Estimated by a model fitted to DFT

* wurtzite GaN [P63mc], Sc on Ga's site next to interstitial Fe: ML-predicted hybrid DFT (HSE06) binding energy (positive if they attract) (between neutral defects) 0.34 eV
* monoclinic HfO2, nearest-neighbor Ti_Hf–H_i pair: surrogate hybrid DFT (HSE06) binding energy (positive if they attract) (Ti_Hf(-1) + H_i(-1) → Ti_Hf–H_i(-2)) -0.1 eV
* beta-Ga2O3, nearest-neighbor C_O–Y_Ga pair: ML-estimated hybrid DFT (HSE06) binding energy (positive if they attract) (C_O(+3) + Y_Ga(0) → C_O–Y_Ga(+3)) 0.01 eV
* 4H-SiC, nearest-neighbor F_C–O_C pair: ML-predicted hybrid DFT (HSE06) binding energy (positive if they attract) (F_C(-1) + O_C(0) → F_C–O_C(-1)) 1.72 eV